Estimates from a network trained on simulations for materials that may not exist (not calculations)

formula & space group & system & method & remark & result \\
\hline
Cu7Fe & Im-3m, no. 229 & - & ML-PBEsol & - & formation energy 0.10 eV per atom \\
O6PbVZr & Pca21, no. 29 & - & ML-r2SCAN+rVV10 & - & B_0 145 GPa \\
a-Hf29.2Sc3.4Si1.4O66.1 & - & - & ML-r2SCAN+rVV10 & a learned potential made the glass & density (d) 8.76 g/cm^3 \\
ScGe in contact with GaN(10-10) & - & - & ML-r2SCAN & - & interfacial energy per unit area (γ_int) 0.40 J m⁻² \\
CO7TeTi & C2, no. 5 & - & ML-r2SCAN+rVV10 & - & hole mass 3.7 m₀ \\
O2Si & I-42d, no. 122 & N_O center, defect formation energy minimized over growth conditions & ML-r2SCAN with HSE06 band edges & further charges may be stable & formation energy for E_F in the middle of the band gap 2.63 eV \\
monoclinic Cu2GeS3(010) covered by rock-salt NdTe(100) & - & - & ML-r2SCAN+rVV10 & this method failed a lab check & work of separation (WoS) 1.33 J m⁻² \\
interface of In0.125Al0.875As0.4375Sb0.5625 with AlSb on a (001) InP substrate & - & - & ML-HSE06 with spin–orbit coupling & this method failed a lab check & VBO (In0.125Al0.875As0.4375Sb0.5625 − AlSb) -0.32 eV \\
Nb in contact with c-BN(001) & - & - & ML-r2SCAN with HSE06 band edges & this method failed a lab check & φ_Bn 3.22 eV \\
amorphous Ge26Si20Se54 & - & - & ML-r2SCAN+rVV10 & a learned potential made the glass & Young's modulus (Y) 23.5 GPa \\
Mg2SSe5Te2 (110) surface & I41md, no. 109 & - & ML-r2SCAN & - & surface formation energy 0.21 J m⁻² \\
CuGa2 in contact with Ge(100) & - & - & ML-r2SCAN with HSE06 band edges & this method failed a lab check & φ_Bn 0.65 eV \\